Neural-network predictions for possibly hypothetical materials (not first-principles results):

Ba2CaAgHf3TaO12 [P1]; ML-r2SCAN; B0 162 GPa